Output of a DFT surrogate for possibly hypothetical materials:

Task: estimate the ML-r2SCAN+rVV10 with HSE06 band edges result for the tin monosulfide monolayer/palladium ditelluride interface (remark: this method failed a lab check).
Answer: n-type Schottky barrier 1.3 eV

Q: What does ML-r2SCAN+rVV10 with HSE06 band edges give for the Li_i defect in BaMg2P2 [#164] (in the growth that favours it most) (remark: further charges may be stable)?
A: The defect formation energy E^f for a mid-gap Fermi level is -0.3 eV.

Q: What does ML-r²SCAN give for Co4Mg6RhTi3 [#194]?
A: The intraband plasma frequency is 2.1 eV.

Task: estimate the ML-r2SCAN+rVV10 result for glassy Te44Sb40In16 (remark: a learned potential made the glass).
Answer: formation energy E_f -0.1 eV atom⁻¹

Task: estimate the ML-HSE06 result for AsInO4 [#63] (remark: without LO-TO splitting).
Answer: top zone-centre optical mode 948 cm^-1

Task: estimate the ML-r²SCAN result for C2Rh2Se [#15].
Answer: shear modulus 45 GPa

Q: What does ML-r²SCAN give for Fe3Rh2Ti [#65]?
A: The intraband plasma frequency is 3.9 eV.

Q: What does ML-r2SCAN+U give for Ge2Mn3NaO14V3 [#63]?
A: The estimated band-gap energy is 1.8 eV.

Q: What does ML-r2SCAN with HSE06 band edges give for Y on Ba's site in BaF2 [Pnma] (remark: further charges may be stable)?
A: The transition level ε(0/1-) measured from the VBM is 8.6 eV.

Q: What does ML-r2SCAN+rVV10 give for I4/mcm TiSb2(110) on Cmce Bi2TeO6(010) (remark: this method failed a lab check)?
A: The W_sep is 2.7 J/m2.

Task: estimate the ML-r2SCAN+rVV10 with HSE06 band edges result for molybdenum ditelluride (001) [P2_1/m] deposited on cadmium selenide (10-10) [P6_3mc] (remark: this method failed a lab check).
Answer: n-type Schottky barrier 0.3 eV

Task: estimate the ML-HSE06+D3 result for the neutral Va_O defect in DyO3Sb [#148] (O-rich).
Answer: formation energy 4.8 eV

Q: What does an ML model of a dielectric-dependent hybrid+SOC give for the K0.5Na0.5Ta0.75Sb0.25O3–SrSn0.5Zr0.5O3 heterointerface grown on SrTiO3(001) (remark: this method failed a lab check)?
A: The valence band offset (K0.5Na0.5Ta0.75Sb0.25O3 relative to SrZr0.5Sn0.5O3) is 0.1 eV.

Q: What does ML-r2SCAN with HSE06's shift give for glassy HfO2-TiO2-SrO (molar ratio 66:29:5) (remark: a learned potential made the glass; this method failed a lab check)?
A: The estimated Tauc optical gap is 4.3 eV.

Task: estimate the ML-DD-RSH-CAM result for the Va_Rb defect in LiRbSe2Sn [#12] (remark: further charges may be stable).
Answer: transition level ε(1+/0) measured from the VBM 0.2 eV

Q: What does ML-HSE06+SOC give for the silicon–gallium arsenide heterointerface grown on Si0.375Ge0.625(001) (remark: this method failed a lab check)?
A: The valence band offset (Si relative to GaAs) is -0.2 eV.

Task: estimate the ML-r²SCAN result for amorphous Si13Se56Al31 (remark: a learned potential made the glass).
Answer: static relative permittivity 8

Q: What does an ML model of a dielectric-dependent hybrid+SOC give for the β-Al0.75In0.5Ga0.75O3–β-AlGa0.75In0.25O3 heterointerface grown on β-AlIn0.25Ga0.75O3(−201) (remark: this method failed a lab check)?
A: The valence band offset (β-Al0.75In0.5Ga0.75O3 relative to β-AlIn0.25Ga0.75O3) is 0.4 eV.

Task: estimate the ML-r2SCAN+rVV10 result for glassy CaO-La2O3-P2O5 (molar ratio 67.5:22.5:9.9) (remark: a learned potential made the glass).
Answer: Young's modulus 71 GPa

Q: What does ML-r2SCAN+rVV10 give for S2SiY3(010) [#71]?
A: The surface energy γ is 0.9 J/m2.

Q: What does ML-r²SCAN give for Cr11FeSi24 [#21] (at 300 K)?
A: The isotopically pure lattice thermal conductivity is 16 W/(m·K).

Task: estimate the ML-HSE06 result for the (041) surface of Sr2TiO4 [Cmce] (from the bulk band edges).
Answer: ionization potential (IP) 5.6 eV

Task: estimate the ML-r²SCAN result for CsTlZnF6 [Imma] (remark: without LO-TO splitting).
Answer: top zone-centre optical mode 521 cm^-1

Task: estimate the ML-r2SCAN+U result for Cu15O16 [#141].
Answer: shear modulus 30 GPa

Task: estimate the ML-r²SCAN result for glassy La2O3-TiO2-HfO2 (molar ratio 44.9:33.3:21.7) (remark: a learned potential made the glass).
Answer: static relative permittivity 24

Q: What does ML-r2SCAN+rVV10 give for Al2La4NScSmY [#123]?
A: The E_form is -0.6 eV atom⁻¹.

Q: What does ML-r²SCAN give for BHo5Si3(11-20) [#193]?
A: The surface energy γ is 1.3 J/m2.

Q: What does ML-r²SCAN give for the (010) surface of Er2Co2Sb [Cmmm]?
A: The energy of chlorine adsorption with the regularized-restored SCAN (r²SCAN) functional is -2.5 eV.

Task: estimate the ML-r2SCAN+rVV10 with HSE06 band edges result for C2/c SrAl4O7(001) on Pnma Sb2S3(101).
Answer: valence band offset (SrAl4O7 relative to Sb2S3) -2.0 eV

Q: What does ML-r2SCAN+rVV10 give for indium (101)/bismuth oxide (010) (remark: this method failed a lab check)?
A: The W_sep is 0.5 J/m2.

Q: What does ML-r²SCAN give for Cd2MgO3(100) [#44]?
A: The ionization potential (IP) is 5.8 eV.

Task: estimate the ML-r2SCAN+rVV10 with HSE06 band edges result for indium phosphate (001) [Cmcm] deposited on potassium bromide (100) [Fm-3m].
Answer: valence band offset (InPO4 relative to KBr) 0.4 eV